Surrogate-model predictions

Q: What does surrogate HSE06 give for interstitial Be directly beside a single Sc atom replacing Zr in monoclinic ZrO2 (remark: shallow levels aren't counted)?
A: The +2/+1 charge-state transition energy above the VBM is 0.17 eV.

Q: What does ML-predicted HSE06 give for a nearest-neighbor pair of Mo at a Ga site and substitutional Fe on the Ga sublattice in β-Ga2O3 (remark: shallow levels aren't counted)?
A: The position of the +1/0 level above the VBM is 3.05 eV.

Q: What does ML-HSE06 give for a complex of tin at a silicon site and an iron interstitial in diamond cubic Si (Fd-3m) (remark: shallow levels aren't counted)?
A: The ε(+1/0) above the valence band maximum is 0.79 eV.

Task: estimate the ML-estimated HSE06 result for a complex of an empty Si lattice site and substitutional P on the C site at nearest-neighbour separation in 4H-SiC (remark: shallow levels aren't counted).
Answer: transition level above valence band (-1/-2) 2.39 eV

Q: What does ML-predicted HSE06 give for the 1NN complex of Ca on the Zr sublattice with one Al atom in place of a host Hf atom in HfZrO4 (Pc) (an ordered alloy) (remark: shallow levels aren't counted)?
A: The -1/-3 charge-state transition energy above the VBM is 1.74 eV.

Q: What does ML-HSE06 give for an In atom occupying an Al site beside Hf substituting for Al in wurtzite AlN (remark: shallow levels aren't counted)?
A: The thermodynamic +1/0 level above the valence band is 4.78 eV.

Q: What does estimated HSE06 give for a complex of the Cu_i defect and the Mg-on-B substitution at nearest-neighbour separation in bulk hexagonal BN (remark: shallow levels aren't counted)?
A: The E(0/-2) − E_VBM is 5.34 eV.

Task: estimate the ML-HSE06 result for Li substituting for W adjacent to W substituting for S in 2H-WS2 (remark: shallow levels aren't counted).
Answer: position of the -2/-3 level above the VBM 1.3 eV